Surrogate-model predictions

{"compound": "monoclinic ZrO2", "space_group": "P21/c", "system": "C on Zr's site next to interstitial Li", "method": "ML-estimated HSE06", "remark": "shallow levels aren't counted", "transition level ε(−/3−) measured from the VBM [eV]": 4.42}
{"compound": "low quartz (SiO2)", "system": "pair made of Sr on the Si site and C on the O site", "method": "estimated HSE06", "binding energy of the complex (energy released on pairing) for Fermi level in the middle of the gap [eV]": 2.67}
{"compound": "cubic CeO2", "system": "pair made of a H interstitial and N on the O site", "method": "ML-estimated HSE06", "remark": "shallow levels aren't counted", "transition level ε(2+/0) measured from the VBM [eV]": 1.41}
{"compound": "α-quartz GeO2", "system": "pair made of a Na interstitial and Hf on the Ge site", "method": "ML-estimated HSE06", "binding energy of the complex (energy released on pairing) for neutral defects [eV]": 0.28}